Calculated results with some random noise added

Formula; Space group; Case; Functional; Remark; Result
hafnon, HfSiO4; -; substitutional P on the Si sublattice beside N on the O site; approximate HSE06; -; stabilization energy of the pair in N_O(-1) + P_Si(+1) → N_O–P_Si(0) 1.03 eV
orthorhombic Si2N2O; -; H_i defect adjacent to a vacancy left by a missing O atom; approximate HSE06; -; stabilization energy of the pair in v_O(-1) + H_i(-1) → v_O–H_i(-2) 0.36 eV
monoclinic ZrO2; -; Cl occupying one O site next to one Y atom in place of a host Zr atom; approximate HSE06; "the host may rearrange around Cl_O–Y_Zr(+2); the host may rearrange around Cl_O(+3)"; binding energy of the complex formed via Cl_O(+3) + Y_Zr(-1) → Cl_O–Y_Zr(+2) 0.74 eV
zinc-blende InP; -; substitutional Cd on the In sublattice next to N at a P site; approximate HSE06; -; neutral-state association energy 0.31 eV
beta-Si3N4; -; B on Si's site next to Hf on Si's site; approximate HSE06; -; energy released by the reaction B_Si(-1) + Hf_Si(0) → B_Si–Hf_Si(-1) 0.06 eV
θ-Al2O3; -; complex of F on the O sublattice and Hf substituting for Al at nearest-neighbour separation; approximate HSE06; -; pair binding energy for a Fermi level at mid-gap -0.65 eV
ferroelectric orthorhombic HfO2; -; empty O lattice site as a nearest neighbour of an interstitial H atom; approximate HSE06; -; binding energy (positive if they attract) (v_O(-2) + H_i(-1) → v_O–H_i(-3)) 0.81 eV
silicon; -; Zn replacing a Si atom beside S substituting for Si; approximate HSE06; -; binding energy (positive if they attract) (Fermi level at the conduction band's bottom) 1.81 eV
zinc-blende GaAs; -; complex of substitutional In on the Ga sublattice and S in place of one As atom; approximate HSE06; -; charge-neutral pair binding energy -0.26 eV
Hf0.5Zr0.5O2 in hafnia's polar orthorhombic form, with Hf and Zr in alternate (001) planes; -; single Ti atom replacing Hf and Mg at a site normally held by Hf side by side; approximate HSE06; -; complex binding energy for total charge -3 -0.28 eV
SiGe, ordered as zinc blende (the real alloy is random); -; nearest-neighbor pair of a V_Si vacancy and P at a Si site; approximate HSE06; "P_Si–v_Si(-1) can rearrange into a lower defect; P_Si–v_Si can rearrange into a lower defect; P_Si(+1) can rearrange into a lower defect"; binding energy with the Fermi level at mid-gap 0.49 eV
zircon, ZrSiO4; -; V_Si-H_i complex; approximate HSE06; v_Si can rearrange into a lower defect; binding energy (positive if they attract) (v_Si(-4) + H_i(+1) → v_Si–H_i(-3)) 3.61 eV
β-Ga2O3; -; Ca occupying one Ga site with F at a site normally held by O as its nearest neighbour; approximate HSE06; -; pair binding energy for a Fermi level at mid-gap 1.01 eV
CuAu-type InGaAs2; -; complex of silicon replacing a gallium atom and a vacancy on the arsenic site, an ordered alloy; approximate HSE06; -; Fermi-level-dependent binding energy at the conduction band's bottom -0.09 eV
4H-CSi; -; fluorine at an interstitial site adjacent to vanadium at the silicon position; approximate HSE06; -; Eb (> 0 is attractive) for Fermi level in the middle of the gap 0.79 eV
hexagonal La2O3; -; N at a site normally held by O adjacent to N at a site normally held by O; approximate HSE06; "the host may rearrange around N_O–N_O(+8); N_O–N_O(+8) may not be converged; N_O(+4) may not be converged; a level of N_O–N_O may be missing"; association energy for N_O(+4) + N_O(+4) → N_O–N_O(+8) -0.71 eV
wurtzite ZnO; P63mc; interstitial H and Li occupying one Zn site on neighbouring sites; approximate HSE06; "a level of Li_Zn(0) may be missing; Li_Zn probably holds its hole too weakly here"; binding energy in the neutral charge state 3.12 eV
rhombohedral LaAlO3; -; vacancy of La next to a vacancy of O; approximate HSE06; -; charge-neutral pair binding energy 7.11 eV
α-quartz SiO2; P3221; Ge on Si's site next to Sn on Si's site; approximate HSE06; -; fixed-charge binding energy for Ge_Si(0) + Sn_Si(-1) → Ge_Si–Sn_Si(-1) 0.46 eV
rutile SnO2; -; Al substituting for Sn next to a Nb_Sn substitution; approximate HSE06; -; binding energy for E_F pinned at the conduction band's bottom 0.39 eV
alpha-quartz GeO2; P3121; nearest-neighbor pair of Si substituting for Ge and P in place of one Ge atom; approximate HSE06; "P_Ge–Si_Ge(-1) has rearranged away from the named sites; the host may rearrange around P_Ge–Si_Ge(-1); the host may rearrange around P_Ge(-1)"; binding energy (attraction positive) for P_Ge(-1) + Si_Ge(0) → P_Ge–Si_Ge(-1) 0.15 eV
wurtzite GaN; P63mc; S on the N site beside As in place of one N atom; approximate HSE06; -; binding energy (positive if they attract) (Fermi level at the conduction band's bottom) 0.16 eV
Cu2O; Pn-3m; vacancy of Cu next to a vacancy of Cu; approximate HSE06; -; binding energy associated with v_Cu(-1) + v_Cu(-1) → v_Cu–v_Cu(-2) -0.24 eV
crystalline InGaZnO4, with Ga and Zn ordered in rows; -; F_i-H_i complex; approximate HSE06; F_i can rearrange into a lower defect; pair binding energy for a Fermi level at the conduction band's bottom 0.78 eV